# Learned estimates of DFT results for materials that may not exist

Formula; Symmetry; Case; Theory; Remark; Result
ZrAlGa2Pd17Pt2; R-3; -; ML-r²SCAN; -; incompressibility 185 GPa
ordered Mg0.25Cd0.75S; Pmn2_1; Mg antisite on the Cd site, growth conditions giving the lowest defect formation energy; ML-r2SCAN+rVV10 with HSE06 band edges; further charges may be stable; E_form (EF at midgap) 0.0 eV
Pd2Zn; Pnma; -; ML-r2SCAN, quasi-harmonic to first order; -; mean linear thermal expansion coefficient at 300 K from r2SCAN 14 10⁻⁶/K
RbSmSe2(10-14)/Ca2Sn(100) junction; -; -; ML-r2SCAN+rVV10 with HSE06 band edges; 4f levels left out; ΔEv (RbSmSe2 relative to Ca2Sn) -2.6 eV
kesterite Ag2FeSnS4; -; -; ML-r2SCAN+rVV10; -; static dielectric constant κ 10
PaPd2O4; I4_1/a; -; ML-r²SCAN; without LO-TO splitting; highest phonon wavenumber at q = 0 (without LO–TO splitting) 645 cm^-1
Ca2AuP; R-3m; -; ML-HSE06 with spin-orbit coupling where it matters, averaged at 300 K, over all directions; -; ⟨mh*⟩ (HSE06) 1.8 m₀
SiGe2Bi2P; P21/c; at 300 K; ML-r²SCAN; -; κ_lat without phonon-isotope scattering 5 W m-1 K-1
Sc3FeC4 on GaN(000-1); -; -; ML-r2SCAN with HSE06 band edges; this method failed a lab check; n-type barrier height 0.4 eV
Hf6Sc6Al4C5 (0001) surface; P6_3/mmc; -; an ML model of the study of adsorption in HSE06 (starting from r2SCAN's structures); -; ΔE_ads(OH) at the HSE06 level -2.9 eV
Nb7C2; R-3m; -; ML-r²SCAN; -; enthalpy of formation -0.3 eV per atom
TcP3(100) on a MgSe(100) substrate; -; -; ML-r2SCAN+rVV10; this method failed a lab check; interfacial work of separation 0.6 J/m^2
Mg2CoWO6; P21/c; -; ML-r2SCAN+U; -; hole eff. mass 7 m₀
Zn6Ga2TeRh9; Cmmm; -; ML-r²SCAN; -; estimated E_gap 0.0 eV
Cd3Ga4Al4Se12; P1; neutral Cd vacancy, Cd-rich; ML-r2SCANh; -; formation energy E_f 0.6 eV
Cu2CdTiS2Se2; Fmm2; Fe-on-Cu substitution; ML-HSE06; further charges may be stable; charge-state transition level (+1/0) referenced to the VBM 1.0 eV